Machine-learning estimates, not calculations

## V(110) on SnO2(110) (rutile structure)
ML-estimated r²SCAN+rVV10 results
remark: this method failed a lab check: a work of adhesion's change between two substrates
work of separation W_sep: 4.6 J m-2

## Cmce Ga(111) on R-3c GaF3(10-14)
ML-estimated r²SCAN+rVV10 results
remark: this method failed a lab check: work of separation
work of separation W_sep: 0.69 J m-2

## Ti3Al(0001) [P63/mmc] with a PtSb(10-10) [P63/mmc] overlayer
ML-estimated r²SCAN+rVV10 results
work of separation W_sep: 2.97 J m-2

## YZn(110) [Pm-3m] with a Pd3Te2(021) [Cmcm] overlayer
ML-estimated r²SCAN+rVV10 results
work of separation W_sep: 2.82 J m-2

## CoGa(111) [Pm-3m] with a Fe(100) [Im-3m] overlayer
ML-estimated r²SCAN+rVV10 results
work of separation W_sep: 3.88 J m-2

## P6/mmm LaZn5(11-21) on P6222 NbGe2(10-10)
ML-estimated r²SCAN+rVV10 results
work of separation W_sep: 2.55 J m-2

## HgCdO2(010) [C2/m] with a TiSe2(0001) [P-3m1] overlayer
ML-estimated r²SCAN+rVV10 results
remark: this method failed a lab check: work of separation
work of separation W_sep: 0.44 J m-2

## I41/amd Zr9S2(101) on I4/mmm NbGa3(112)
ML-estimated r²SCAN+rVV10 results
work of separation W_sep: 3.13 J m-2